Estimates from a network trained on simulations (not first-principles results):

Q: What does ML-r²SCAN+rVV10 give for a (1 1 0) slab of AlTaO4 [P-421m]?
A: The ionization energy is 8.03 eV.

Q: What does ML-HSE06 hybrid DFT give for SrGeO4H2 [I-42d]?
A: The estimated E_g is 6.02 eV.

Q: What does ML-r2SCAN meta-GGA give for Ru4NiPd2Rh2 [C2/m]?
A: The Drude plasma frequency is 4.47 eV.

Task: estimate the ML-r²SCAN+rVV10 result for LaVO4(001) grown on Ge4As2Te7(0001) (remark: this method failed a lab check).
Answer: W_sep 0.30 J m⁻²